About these data: all values are estimated by a machine-learned model of the named method and are neither calculated nor measured. Some random noise has been added.

The ML-HSE number for the association energy for neutral defects (positive if bound) of a complex of a tantalum substitutional on silicon and a magnesium substitutional on germanium in zincblende Si₀.₅Ge₀.₅ (an ordered alloy) is 2.5 eV.
ML-HSE puts the interstitial binding energy (relative to the existing neutral cluster and a distant neutral interstitial, positive if bound) for an extra Na atom between lattice sites added to a dopant-vacancy complex of composition Mg4V in diamond-cubic Ge (Fd-3m) at 1.4 eV.
What does ML-HSE give for the binding energy of the complex (neutral defects, isolated defects minus complex) of a complex of interstitial niobium and vanadium on a lattice site in Si-I? 1.9 eV.
Here the interstitial detachment energy (cost of moving the added interstitial far from the cluster, all species neutral) for diamond-cubic germanium containing the C_i defect attached to a monovacancy with one S substituted in its first shell is given by ML-HSE as 3.2 eV.
Applied to the complex formed by a F interstitial and a Zn interstitial (F_i–Zn_i) in Si, ML-HSE gives the binding energy (positive if they attract) (between neutral defects) as 0.5 eV.
